Rough figures, taken from calculations and perturbed at random

4H-silicon carbide, gallium-magnesium pair (Ga_Si–Mg_Si)
functional: approximate DFT-HSE06
binding energy (positive if they attract) (Ga_Si(-1) + Mg_Si(-1) → Ga_Si–Mg_Si(-2)): 0.07 eV

monoclinic HZO in Pc, no. 7, silicon-strontium pair (Si_Hf–Sr_Hf), an ordered alloy
functional: approximate DFT-HSE06
binding energy (positive if they attract) (Fermi level at mid-gap): 0.45 eV

bixbyite In2O3 in Ia-3, Ge on In's site next to Zn on In's site
functional: approximate DFT-HSE06
transition level above valence band (+1/0): 0.84 eV

m-hafnium oxide, fluorine-titanium pair (F_O–Ti_Hf)
functional: approximate DFT-HSE06
binding energy (positive if they attract) (F_O(+1) + Ti_Hf(-1) → F_O–Ti_Hf(0)): 0.56 eV